Estimated by a model fitted to DFT

According to ML-predicted r2SCAN+rVV10, FeSi-type PdGa (110) deposited on monoclinic ZrTe₃ (001) has a work of separation per unit area of 1.14 J m-2.
According to ML-predicted r2SCAN+rVV10, cubic LuMg (100) deposited on hexagonal BaAg₅ (101̄0) has a work of separation per unit area of 2.63 J m-2.
At the ML-predicted r2SCAN+rVV10 level, cubic SrTl (110) deposited on ferroelectric orthorhombic HfO₂ (110) (remark: this method failed a lab check: work of separation) shows a work of separation per unit area of 1.44 J m-2.
At the ML-predicted r2SCAN+rVV10 level, tetragonal MgF₂ (101) deposited on hexagonal GaS (0001) shows a work of separation per unit area of 0.22 J m-2.